ML-r²SCAN+rVV10 with HSE06 band edges gives ScRh3(111) (Pm-3m) on SrBi2Ta2O9(100) (Cmc2_1) (remark: this method failed a lab check) an n-SBH of 0.85 eV.
ML-r²SCAN+rVV10 with HSE06 band edges gives YSi2(10-11) (P6/mmm) on ZnSnAs2(110) (I-42d) (remark: this method failed a lab check) an n-SBH of 0.12 eV.
ML-r²SCAN+rVV10 with HSE06 band edges gives I41md NbAs(001) on I4mm BaSrTi2O6(100) [perovskite (110)], fit 2 (remark: this method failed a lab check) an n-SBH of 0.11 eV.
ML-r²SCAN+rVV10 with HSE06 band edges gives P63/mcm Nb5N6(10-10) on P21/c GeS2(001) (remark: this method failed a lab check) an n-SBH of 1.48 eV.